Surrogate-model predictions

- R-3c IrF3(10-11) on I-42d SiO2(001): ML-predicted r2SCAN+rVV10 work of separation per unit area 1.59 J/m2
- Im-3m Ta(111) on Cmcm CaAg(001): ML-predicted r2SCAN+rVV10 work of separation per unit area 2.19 J/m2
- rhenium(0001) bonded to B-terminated ditungsten boride (001): ML-predicted r2SCAN+rVV10 (remark: this method has passed no lab check, and failed one on pairs that react) interface separation energy 5.37 J/m2
- thorium mononitride (100) [Fm-3m] on a magnesium germanium phosphide (001) [I-42d] substrate: ML-predicted r2SCAN+rVV10 (remark: this method failed a lab check: work of separation) work of separation per unit area 1.79 J/m2
- titanium diselenide (0001) [P-3m1] on a dicobalt silicide (001) [Pnma] substrate: ML-predicted r2SCAN+rVV10 work of separation per unit area 1.25 J/m2
- AuSn4(110) [Ccce] on a niobium phosphide (001) [I4_1md] substrate: ML-predicted r2SCAN+rVV10 work of separation per unit area 3.01 J/m2
- aluminum(100) [Fm-3m] on a PaIr3(110) [Pm-3m] substrate: ML-predicted r2SCAN+rVV10 work of separation per unit area 5.01 J/m2
- zinc sulfide (110) [F-43m] on a holmium oxide (110) [Ia-3] substrate: ML-predicted r2SCAN+rVV10 work of separation per unit area 1.37 J/m2
- hafnium diboride (11-20) [P6/mmm] on a titanium trialuminide (001) [I4/mmm] substrate: ML-predicted r2SCAN+rVV10 work of separation per unit area 4.19 J/m2
- P3121 IrGe4(10-10) on Pmn21 Cu2MgSiSe4(010): ML-predicted r2SCAN+rVV10 (remark: this method failed a lab check: work of separation) work of separation per unit area 0.87 J/m2
- tungsten mononitride (10-12) [P-6m2] on a strontium titanate (100) [Pm-3m] substrate: ML-predicted r2SCAN+rVV10 (remark: this method failed a lab check: work of separation) work of separation per unit area 3.1 J/m2
- Mo3Ga(111) [Pm-3n] on a dititanium nitride (110) [P4_2/mnm] substrate: ML-predicted r2SCAN+rVV10 work of separation per unit area 4.78 J/m2
- strontium nitride iodide (10-14) [R-3m] on a TiPtGe(110) [F-43m] substrate: ML-predicted r2SCAN+rVV10 work of separation per unit area 1.64 J/m2
- thorium oxysulfide (001) [P4/nmm] on a copper(I) sulfide (101) [P4_32_12] substrate: ML-predicted r2SCAN+rVV10 work of separation per unit area 0.8 J/m2
- Pnma Bi2S3(100) on Fm-3m K2PtCl6(110): ML-predicted r2SCAN+rVV10 work of separation per unit area 0.16 J/m2
- tin dioxide (101) [P4_2/mnm] on a lithium cyanamide (101) [I4/mmm] substrate: ML-predicted r2SCAN+rVV10 work of separation per unit area 1.15 J/m2
- nickel monosilicide (001) [Pnma] on a lead(100) [Fm-3m] substrate: ML-predicted r2SCAN+rVV10 work of separation per unit area 1.62 J/m2
- titanium silicon carbide (0001) [P6_3/mmc] on a niobium nitride (100) [Fm-3m] substrate: ML-predicted r2SCAN+rVV10 work of separation per unit area 3.52 J/m2
- NdGa2(0001) [P6/mmm] on a titanium(10-11) [P6_3/mmc] substrate: ML-predicted r2SCAN+rVV10 work of separation per unit area 3.38 J/m2
- R-3 Pd20Te7(11-20) on I4/mmm Pt2Si(101): ML-predicted r2SCAN+rVV10 work of separation per unit area 2.44 J/m2
- P63/mmc Hf2S(10-10) on Pm-3m PrB6(111): ML-predicted r2SCAN+rVV10 work of separation per unit area 1.59 J/m2
- LaPt2(100) [Fd-3m] on a Ta3AlC2(0001) [P6_3/mmc] substrate: ML-predicted r2SCAN+rVV10 work of separation per unit area 3.63 J/m2
- yttrium disilicide (101) [I4_1/amd] on a bismuth oxybromide (001) [P4/nmm] substrate: ML-predicted r2SCAN+rVV10 (remark: this method failed a lab check: work of separation) work of separation per unit area 0.71 J/m2
- Pnnm CaBr2(010) on P-421m BaS3(100): ML-predicted r2SCAN+rVV10 work of separation per unit area 0.8 J/m2